A fitted model's guesses for materials that may not exist:

We ran ML-DFT-r2SCAN on Hf2Ni9Pd in P4/mmm and found that its ε_2 at 5 eV excluding the intraband (Drude) term is 8.5.

We ran ML-DFT-r2SCAN on Ni12CuAl3 in P4/mmm and found that its ε_2 at 5 eV excluding the intraband (Drude) term is 6.69.

We ran ML-DFT-r2SCAN on PtRu4In in F-43m and found that its ε_2 at 5 eV excluding the intraband (Drude) term is 7.50.

We ran ML-DFT-r2SCAN on SrLaMg2 in Cmcm and found that its ε_2 at 5 eV excluding the intraband (Drude) term is 3.06.